Predictions of a model fitted to DFT.

| compound | functional | remark | modulus of elasticity in tension [GPa] |
|---|---|---|---|
| amorphous Si42N58 at 2.685 g/cm³ | ML-r²SCAN+rVV10 | a learned potential made the glass | 265 |
| amorphous Te-Ge-Se (14 at.% Ge and 3 at.% Se, balance Te) | ML-r²SCAN+rVV10 | a learned potential made the glass | 19 |
| amorphous Al58Zr23Ti19 oxide | ML-r²SCAN+rVV10 | a learned potential made the glass | 146 |
| amorphous Co-Fe-B (24 at.% Fe and 16 at.% B, balance Co) | ML-r2SCAN | a learned potential made the glass; the modulus is about 15% above a fully relaxed glass's | 173 |
| amorphous La57Mg28Si11Ni4 oxide | ML-r²SCAN+rVV10 | a learned potential made the glass | 88 |
| amorphous silicon barium oxide (Si0.58Ba0.42O1.58) | ML-r²SCAN+rVV10 | a learned potential made the glass | 53 |
| amorphous Sb-As-La-S (26 at.% As, 26 at.% La and 18 at.% S, balance Sb) | ML-r²SCAN+rVV10 | a learned potential made the glass | 43 |
| amorphous W-Zr-O (cation ratio W:Zr = 78:22) | ML-r²SCAN+rVV10 | a learned potential made the glass | 44 |
| amorphous Fe-Hf-B (23 at.% Hf and 17 at.% B, balance Fe) | ML-r2SCAN | a learned potential made the glass; the modulus is about 15% above a fully relaxed glass's | 141 |
| amorphous hafnium silicon zirconium aluminum oxide (Hf0.58Si0.22Zr0.1Al0.1O1.95) | ML-r²SCAN+rVV10 | a learned potential made the glass | 126 |
| amorphous Ni-Ti-P (25 at.% Ti and 24 at.% P, balance Ni) | ML-r2SCAN | a learned potential made the glass; the modulus is about 15% above a fully relaxed glass's | 147 |
| amorphous C-Fe-B (17 at.% Fe and 11 at.% B, balance C) | ML-r2SCAN | a learned potential made the glass; the modulus is about 15% above a fully relaxed glass's | 192 |
| amorphous Ge-Te-As-Sb (29 at.% Te, 16 at.% As and 13 at.% Sb, balance Ge) | ML-r²SCAN+rVV10 | a learned potential made the glass | 35 |
| amorphous hafnium zirconium lanthanum magnesium oxide (Hf0.5Zr0.21La0.19Mg0.1O1.805) | ML-r²SCAN+rVV10 | a learned potential made the glass | 126 |
| amorphous Hf59Ta27Lu14 oxide | ML-r²SCAN+rVV10 | a learned potential made the glass | 130 |
| amorphous tungsten lithium boron oxide (W0.71Li0.18B0.11O2.385) | ML-r²SCAN+rVV10 | a learned potential made the glass | 38 |
| amorphous Si0.147C0.853:H (32 at.% H, 2.329 g/cm3) | ML-r²SCAN+rVV10 | a learned potential made the glass | 204 |
| non-crystalline GaGeHfOx (Ga:Ge:Hf = 67:23:10) | ML-r²SCAN+rVV10 | a learned potential made the glass | 107 |
| amorphous gallium zinc tin oxide (Ga0.61Zn0.21Sn0.18O1.485) | ML-r²SCAN+rVV10 | a learned potential made the glass | 116 |
| amorphous Sn68S32 oxide | ML-r²SCAN+rVV10 | a learned potential made the glass | 78 |
| amorphous Si58Al42 oxynitride with 30% N | ML-r²SCAN+rVV10 | a learned potential made the glass | 146 |
| amorphous HfScON (30.1 at.% Hf, 6.6 at.% Sc, 50 at.% O and 13.3 at.% N) | ML-r²SCAN+rVV10 | a learned potential made the glass | 156 |
| amorphous Co-Hf (24 at.% Hf, balance Co) | ML-r2SCAN | a learned potential made the glass; the modulus is about 15% above a fully relaxed glass's | 143 |
| amorphous Si68B19Na13 oxide | ML-r²SCAN+rVV10 | a learned potential made the glass | 51 |